ML-HSE06 predicts that Y4SnAs2Te (P2/m) has a predicted bandgap energy of 0.00 eV.
ML-HSE06 predicts that tetragonal Pb2AgSbS4 (I-4, No. 82) has a predicted bandgap energy of 1.54 eV.
ML-HSE06 gives monoclinic Dy3OF5 (Pm, No. 6) (remark: 4f levels left out) a predicted bandgap energy of 1.82 eV.
ML-HSE06 gives SrCa3Ga8Sn2Ge6 (R3) a predicted bandgap energy of 0.16 eV.
ML-HSE06 gives triclinic In34GaBi33O (P1, No. 1) a predicted bandgap energy of 0.00 eV.
ML-HSE06 gives Y2Nb3Si4 (Pnma) a predicted bandgap energy of 0.00 eV.
ML-HSE06 gives (SSn2)(SiSn5) (P21) a predicted bandgap energy of 0.30 eV.
ML-HSE06 gives tetragonal Ga3FeN4 (I-42m, No. 121) a predicted bandgap energy of 2.63 eV.
ML-HSE06 predicts that Sc2NiRhAs2 (Pm) has a predicted bandgap energy of 0.00 eV.
an ML model of an optimally tuned hybrid with spin-orbit coupling gives tetragonal CsCuSiS4 (I4/mcm, No. 140) a predicted bandgap energy of 2.88 eV.
ML-HSE06 predicts that AgSbVO4 (P2221) has a predicted bandgap energy of 2.34 eV.
ML-HSE06 predicts that triclinic Al2Si4Pt2C3 (P-1, No. 2) has a predicted bandgap energy of 0.00 eV.
ML-HSE06 predicts that orthorhombic BaSnS2 (Pmn21, No. 31) has a predicted bandgap energy of 1.44 eV.
ML-HSE06 predicts that Ti(SeO4)(OH)2 (P-1) has a predicted bandgap energy of 4.70 eV.
ML-HSE06 gives trigonal HfV2Se6 (P3m1, No. 156) a predicted bandgap energy of 0.00 eV.
ML-HSE06 predicts that Nb3S4 (Pnnm) has a predicted bandgap energy of 0.00 eV.